ML estimates for known or invented materials (not first-principles results)

## iridium (Ir) [Fm-3m], isolated Al solute atom
ML-r²SCAN results
solution energy E_sol (elemental solute reference): -1.69 eV

## 3C-elemental silver, isolated Ba solute atom
ML-r²SCAN results
solution energy E_sol (elemental solute reference): 1.05 eV